{"compound": "MgSi₃S₂", "space_group": "R-3m", "system": "(0001) face", "method": "ML-r2SCAN", "E_vac − E_VBM [eV]": 4.66}
{"compound": "Zn4AlPSe4", "space_group": "Cmc21", "system": "(110) surface", "method": "ML-r2SCAN", "E_vac − E_VBM [eV]": 5.94}
{"compound": "AlScSe₃", "space_group": "R-3", "system": "(0001) face", "method": "ML-r²SCAN+rVV10", "E_vac − E_VBM [eV]": 6.78}
{"compound": "Cu2MgSnSe4", "space_group": "I-42m", "system": "(102) surface", "method": "ML-r2SCAN", "E_vac − E_VBM [eV]": 5.25}